Properties predicted by machine learning (not simulated directly):

crystal, space group, case, method, remark, result
Au4Tl2Si, C2/m, -, ML-DFT-r2SCAN, -, cohesive energy with spin-orbit coupling 3.2 eV/atom
La3Al2Ge4, C2/m, -, ML-DFT-r2SCAN, -, absorption of a small sphere in water (700 to 1350 nm) 5.5 μm²/μm³
Al2SrGeO6, Ibca, -, ML-DFT-r2SCAN, -, cohesive energy 5.9 eV/atom
Ba3SrGa2Sn2O12, Pmm2, -, ML-DFT-r2SCAN, -, density 6.7 g/cm³
Ru (0001) on a rutile-type IrO2 (101) substrate, -, -, ML-r²SCAN+rVV10, this method failed a lab check, work of adhesion (at most twice the metal's surface energy) 3.5 J/m²
Al2ZnSc5, I4/mcm, -, ML-DFT-r2SCAN, -, plasmonic quality −ε1/ε2 at 633 nm 0.5
CaLaSAl, R3m, -, ML-DFT-r2SCAN, -, resistivity times mean free path along worst axis 66 ×10⁻¹⁶ Ω m²
SiTe2Se2, P21, at 300 K, ML-DFT-r2SCAN, -, median lifetime (heat carriers) 10 ps
Sn2MgY6Se3O3, R-3m, -, ML-r²SCAN+rVV10, -, reflectance (dip in reflectance) 29 %
Sr4GeSe5, I4/m, -, ML-r²SCAN+rVV10, -, hole mass (in the ab plane) 2.2 m_e
In2Pt2AuZr3Se, Amm2, -, ML-DFT-r2SCAN, -, longitudinal sound speed 4.4 km/s
Mn8Zr3Ta, P1, -, ML-DFT-r2SCAN, -, magnetisation 0.19 T
CaMgPt6, Fm-3m, -, ML-DFT-r2SCAN, -, permittivity at 633 nm (ε1) -10
Cr3Ca2O8, P-1, at 300 K, ML-r²SCAN+U, -, lattice thermal conductivity (c) 9 W/(m K)
Sc6WO12, R-3, -, ML-DFT-HSE06, -, reflectance below the gap 0.12
Ag3Y2Si, Fmmm, -, ML-DFT-r2SCAN, -, absorption of a small sphere in water (700 to 1350 nm) 5.4 μm²/μm³